Machine-learning estimates, not calculations

According to ML-estimated r²SCAN+rVV10, the Pd$_{16}$S$_7$(110) [I-43m]/Ti$_3$Ge(110) [I-4] interface has a work of separation W$_{sep}$ of 3.74 J m⁻². At the ML-estimated r²SCAN+rVV10 level, the La$_2$BiO$_2$(103) [I4/mmm]/Be$_2$C(111) [Fm-3m] interface (remark: this method failed a lab check: work of separation) shows a work of separation W$_{sep}$ of 0.92 J m⁻². At the ML-estimated r²SCAN+rVV10 level, P-4m2 Si3Ge(112) [diamond structure (110)] on Pbam Bi2Al4O9(010) shows a work of separation W$_{sep}$ of 0.94 J m⁻². According to ML-estimated r²SCAN+rVV10, the SrO(100) [Fm-3m]/AlSb(110) [F-43m] interface has a work of separation W$_{sep}$ of 0.71 J m⁻². According to ML-estimated r²SCAN+rVV10, the NbTe$_2$(20-1) [C2/m]/ZrO$_2$(111) [Fm-3m] interface (remark: this method failed a lab check: work of separation) has a work of separation W$_{sep}$ of 0.43 J m⁻². According to ML-estimated r²SCAN+rVV10, the CrB(010) [Cmcm]/YCo$_5$(10-10) [P6/mmm] interface has a work of separation W$_{sep}$ of 4.68 J m⁻². According to ML-estimated r²SCAN+rVV10, Pm-3m LuPd(100) on Fm-3m LiCl(100) (remark: this method failed a lab check: work of separation) has a work of separation W$_{sep}$ of 0.45 J m⁻². At the ML-estimated r²SCAN+rVV10 level, the YPt$_2$(110) [Fd-3m]/Mo$_3$Al$_2$C(110) [P4$_1$32] interface shows a work of separation W$_{sep}$ of 3.94 J m⁻².